Formula	Symmetry	Case	Functional	Surface energy γ [J m⁻²]
LiCa₂C₃H (100) surface	P4/mbm	-	ML-r2SCAN	1.14
La₅Ge₂Te (101) surface	I4/mcm	-	ML-r2SCAN	0.81
Ca₂Zn₂Sn₃ (130) surface	Cmcm	-	ML-r2SCAN	0.60
Cd₂YAsS₂ (100) surface	Cmc2₁	-	ML-r²SCAN+rVV10	0.54
WAs (10-10) surface	P-6m2	-	ML-r2SCAN	1.61
SrCu₂Se₂ (105) surface	I4/mmm	-	ML-r2SCAN	0.41
CdB₃C₂N (001) surface	C2/c	-	ML-r2SCAN	0.46
YSbO₄ (110) surface	Pbcn	-	ML-r²SCAN+rVV10	1.44
Hf2CSe2	P-3m1	(10-10) surface	ML-r2SCAN	0.86
TlYNbO₂ (1-10) surface	P-1	-	ML-r2SCAN	0.93
CsNiCuAs₂ (001) surface	P4/nmm	-	ML-r2SCAN	0.23
K₂Cu₃Se₃ (001) surface	C2/m	-	ML-r²SCAN+rVV10	0.31